In place of calculations or measurements, all entries below give a machine-learned model's estimate of what the named method would yield. Some random noise has been added.

For β-YF3-type YF3(010) covered first with 2.7 atoms/nm² of C and then with Sn(100) (remark: this method failed a lab check: a work of adhesion's change between two substrates), the interfacial work of separation at the ML-predicted r2SCAN+rVV10 level of theory is 0.44 J/m2.
Using ML-predicted r2SCAN, we find that the relaxed interfacial work of separation for Sc(0001) on TiSi-ended Mn5Si3-type Ti5Si3(0001) with 5.6 H atoms per square nanometre where the two meet (remark: not checked against measurements) is 2.70 J/m².
With the ML-predicted r2SCAN functional, the relaxed film-substrate work of separation for CoAl(110)/Al-ended AlB2(0001) (aluminium diboride structure) with C impurities at 5.9e14 cm⁻² between film and substrate (remark: not checked against measurements) works out to 3.0 J/m².
ML-predicted r2SCAN+rVV10 relaxed work of separation (cost per unit area of detaching the film, with the impurity on the more favourable face) for In(101) on SiC(11-20) (4H structure) with 4.7 C atoms per square nanometre trapped beneath the film (remark: this method failed its lab check): about 1.3 J/m².
We report the ML-predicted r2SCAN relaxed work of separation (cost per unit area of detaching the film, with the impurity on the more favourable face) for the Tl(0001)/O-ended PtCoO2(0001) (delafossite structure) stack with 5.6 Cl atoms per square nanometre between the layers (remark: not checked against measurements) as 1.42 J/m².
Going by ML-predicted r2SCAN+rVV10, the interfacial work of separation for the Cu(111)/Co2Si-type Ni2Si(210) boundary decorated with Cl impurities at 9.7e14 cm⁻² (remark: this method has passed no lab check, and failed one on pairs that react) should be 1.0 J/m².
If ML-predicted r2SCAN+rVV10 is used for Ni(001) on rock salt-type TiN(001) with an amount of Mn equivalent to 0.46 ML trapped beneath the film (remark: this method has passed no lab check, and failed one on pairs that react), the resulting work of separation (relaxed separated slabs minus the joined interface, per unit area, with the impurity on its preferred side) is 3.3 J/m2.
Our ML-predicted r2SCAN estimate of the relaxed work of separation for the RuAl(110)/ZrO2(111) (baddeleyite structure) interface after the addition of O at a coverage of 0.62 ML (remark: not checked against measurements) is about 1.3 J/m².
In the case of Ni(111) on rutile-type RuO2(110) with 1/2 ML of C between them (remark: not checked against measurements), the interfacial work of separation (both surfaces relaxed, impurity retained by the one that binds it more strongly) from ML-predicted r2SCAN is 1.6 J/m2.
[ML-predicted r2SCAN+rVV10] The relaxed adhesion energy (work per area to split the interface, minimized over which surface keeps the impurity) for the interface between Nb(110) and wurtzite-type GaN(10-10) containing 12.9 C atoms per square nanometre (remark: this method failed its lab check) is about 1.8 J/m².
Checked the ML-predicted r2SCAN impurity-modified work of separation for Sn(100) bonded to Hf-ended SrHfO3(101) (orthorhombic perovskite structure) with O impurities at 6.0e14 cm⁻² in between (remark: not checked against measurements) and got about 1.06 J/m2.
For the work of separation after relaxation of Ta3N5(011) (pseudobrookite structure) coated with Ir(001), with 3/4 ML of C at the boundary (remark: this method failed its lab check), ML-predicted r2SCAN+rVV10 yields 2.01 J/m2.
We consider the Os(0001)/rutile-type GeO2(110) stack with 7.0e14 atoms/cm² of B between the layers (remark: not checked against measurements), for which the ML-predicted r2SCAN relaxed separation work (lower of the values for leaving the impurity on the film or on the substrate) is about 1.2 J/m².
For an interface holding F at an areal density of 3.9 nm^-2 between NiAl(110) and N-ended ε-Fe2N-type Ta2N(-12-11) (remark: not checked against measurements), the work of separation after relaxation at the ML-predicted r2SCAN level of theory is about 1.2 J/m².
In the case of a layer of Os(0001) on a substrate of CrB-type VB(111) with Mg at a dose of 4.8e14 cm^-2 sandwiched between them (remark: not checked against measurements), the relaxed separation work from ML-predicted r2SCAN is about 2.11 J/m2.
This section concerns the Rh(111)/SiO2(111) (α-cristobalite structure) interface with O impurities at 5.7e14 cm⁻² (remark: not checked against measurements), whose film-substrate work of separation (including relaxation, with the impurity remaining on the surface where it is more stable) in ML-predicted r2SCAN is about 0.2 J/m².
Turning to the Re(0001)/HfO2(101) (tetragonal zirconia structure) junction incorporating O at an areal density of 11.1 nm^-2 (remark: this method failed a lab check: a work of adhesion's change between two substrates), the ML-predicted r2SCAN+rVV10 relaxed interfacial work of separation amounts to about 1.1 J/m2.
